Estimated by a model fitted to DFT

Compound & Theory & Remark & Work of separation [J/m²] \\
\hline
Ti$_3$InN(111) (Pm-3m)/AlN(0001)B (P6$_3$mc) & estimated r²SCAN+rVV10 & this method failed a lab check: work of separation & 3.5 \\
RuSb$_2$(010) (Pnnm)/NaRhO$_2$(10-14) (R-3m) & estimated r²SCAN+rVV10 & - & 1.56 \\
Nb$_3$Se$_4$(10-10) (P6$_3$/m)/Zr$_5$Al$_3$C(10-10) (P6$_3$/mcm) & estimated r²SCAN+rVV10 & - & 1.65 \\
Cmcm NbB(111) on Pm-3m ErMg(111) & estimated r²SCAN+rVV10 & - & 3.24 \\
WB(112)/Cu(001) interface & estimated r²SCAN+rVV10 & this method has passed no lab check, and failed one on pairs that react & 3.65 \\
Os(0001) (P6$_3$/mmc)/NdS(100) (Fm-3m) & estimated r²SCAN+rVV10 & - & 2.42 \\
YB$_2$(10-11) (P6/mmm)/NbAu$_2$(10-11) (P6/mmm) & estimated r²SCAN+rVV10 & - & 2.68 \\
NdB$_6$(111) (Pm-3m)/Nb$_5$Ge$_3$(101) (I4/mcm) & estimated r²SCAN+rVV10 & - & 2.85 \\
corundum-type Al$_2$O$_3$(0001)/Ce(111) interface & estimated r²SCAN+rVV10 & this method failed a lab check: a work of adhesion's change between two substrates & 1.98 \\
C(100) (Fd-3m)/KErS$_2$(10-14) (R-3m) & estimated r²SCAN+rVV10 & - & 0.81 \\
Pm-3m TmTl(110) on P6/mmm Li3N(10-10) & estimated r²SCAN+rVV10 & this method failed a lab check: work of separation & 1.35 \\
Zr$_5$Si$_3$(10-10) (P6$_3$/mcm)/BaMgF$_4$(010) (Cmc2$_1$) & estimated r²SCAN+rVV10 & this method failed a lab check: work of separation & 0.98 \\
YGa$_2$(10-11) (P6/mmm)/Zr$_3$Te(110) (I-4) & estimated r²SCAN+rVV10 & - & 3.04 \\
Re(0001) on ZrN(001) (rock salt structure) & estimated r²SCAN+rVV10 & this method has passed no lab check, and failed one on pairs that react & 3.12 \\
P4/mbm Nb3B2(100) on F-43m AlSb(110) & estimated r²SCAN+rVV10 & this method failed a lab check: work of separation & 2.88 \\
YCu$_5$(0001) (P6/mmm)/SnO$_2$(101) (P4$_2$/mnm) & estimated r²SCAN+rVV10 & this method failed a lab check: work of separation & 2.8 \\